These calculated values have been blurred a little, so none is exact

Compound & Space group & System & Method & Result \\
\hline
monoclinic ZrO2 & - & yttrium in place of one zirconium atom beside a carbon atom occupying an oxygen site & approximate HSE06 & binding energy of the 0 complex 0.49 eV \\
monoclinic HfO2 & - & N on O's site next to N on O's site & approximate HSE06 & pair binding energy at total charge +4 2.89 eV \\
4H-SiC & - & arsenic substituting for silicon paired with titanium replacing a silicon atom & approximate HSE06 & binding energy (positive if they attract) (between neutral defects) 0.68 eV \\
HfZrO4 & Pc & empty O lattice site directly beside a single La atom replacing Zr, an ordered alloy & approximate HSE06 & binding energy (positive if they attract) (La_Zr(0) + v_O(+2) → La_Zr–v_O(+2)) 0.76 eV \\